Within ML-DFT (r2SCAN), a-Fe–Zr–B–P (33 at.% Fe, 14 at.% Zr, 17 at.% B and 36 at.% P) (remark: a learned potential made the glass; the modulus is about 15% above a fully relaxed glass's) is found to have a Young's modulus E of 147 GPa.